A fitted model's guesses

ML-HSE06 + SOC gives InP/AlAs0.5Sb0.5 on GaP(001) (remark: this method failed a lab check) a hole barrier from the first layer into the second of -0.56 eV. ML-HSE06 + SOC gives the AlP0.375As0.625/GaSb0.125P0.875 heterojunction, (001) orientation, at the in-plane lattice constant of In0.375Al0.625As (remark: this method failed a lab check) a hole barrier from the first layer into the second of -0.61 eV. ML-HSE06 + SOC gives the GaAs/In0.1875Al0.75Ga0.0625As0.9375Sb0.0625 heterojunction, (001) orientation, at the in-plane lattice constant of GaAs0.375Sb0.625 (remark: this method failed a lab check) a hole barrier from the first layer into the second of 0.41 eV. ML-HSE06 + SOC predicts that In0.4375Ga0.5625Sb/Hg0.5Mg0.5S0.25Se0.4375Te0.3125 on GaSb(001) (remark: this method failed a lab check) has a hole barrier from the first layer into the second of 1.24 eV. ML-HSE06 + SOC gives the Ge0.1875Si0.8125/Ga0.375Al0.625As heterojunction, (110) orientation, at the in-plane lattice constant of Ge (remark: this method failed a lab check) a hole barrier from the first layer into the second of 0.41 eV. ML-HSE06 + SOC predicts that the GaSb0.0625As0.9375/GaP0.125As0.875 heterojunction, (110) orientation, at the in-plane lattice constant of GaAs (remark: this method failed a lab check) has a hole barrier from the first layer into the second of 0.16 eV. ML-HSE06 + SOC gives the In0.1875Ga0.8125As0.5625P0.4375/Ge0.6875Si0.3125 heterojunction, (001) orientation, at the in-plane lattice constant of Si (remark: this method failed a lab check) a hole barrier from the first layer into the second of -0.40 eV. ML-HSE06 + SOC gives the Ga0.75In0.25N/In0.125Al0.3125Ga0.5625N heterojunction, (10−10) orientation, at the in-plane lattice constant of GaN (remark: this method failed a lab check) a hole barrier from the first layer into the second of 0.31 eV. ML-HSE06 + SOC predicts that the GaN/Ga0.9375In0.0625N heterojunction, (10−10) orientation, at the in-plane lattice constant of Al0.5Ga0.5N (remark: this method failed a lab check) has a hole barrier from the first layer into the second of -0.10 eV. ML-HSE06 + SOC predicts that the AlSb/In0.25Al0.625Ga0.125Sb heterojunction, (001) orientation, at the in-plane lattice constant of InAs (remark: this method failed a lab check) has a hole barrier from the first layer into the second of -0.25 eV. ML-HSE06 + SOC gives the ZnO/In0.125Al0.4375Ga0.4375N heterojunction, (0001) orientation, at the in-plane lattice constant of Al0.125Ga0.875N (remark: this method failed a lab check) a hole barrier from the first layer into the second of 0.25 eV. ML-HSE06 + SOC predicts that the In0.75Ga0.25As0.3125P0.6875/In0.4375Al0.375Ga0.1875As heterojunction, (001) orientation, at the in-plane lattice constant of GaAs (remark: this method failed a lab check) has a hole barrier from the first layer into the second of -0.10 eV. ML-HSE06 + SOC predicts that the ZnO/In0.25Al0.125Ga0.625N heterojunction, (10−10) orientation, at the in-plane lattice constant of Al0.375Ga0.625N (remark: this method failed a lab check) has a hole barrier from the first layer into the second of -0.07 eV. ML-HSE06 + SOC gives the In0.4375Ga0.5625As0.25P0.75/InP heterojunction, (110) orientation, at the in-plane lattice constant of InP (remark: this method failed a lab check) a hole barrier from the first layer into the second of 0.27 eV. ML-HSE06 + SOC predicts that Al0.5Ga0.5As/In0.875Al0.125P on GaAs0.3125Sb0.6875(110) (remark: this method failed a lab check) has a hole barrier from the first layer into the second of 0.35 eV. ML-HSE06 + SOC predicts that the Ga0.9375In0.0625N/Ga0.75Al0.25N heterojunction, (0001) orientation, at the in-plane lattice constant of Al0.0625Ga0.9375N (remark: this method failed a lab check) has a hole barrier from the first layer into the second of 0.27 eV.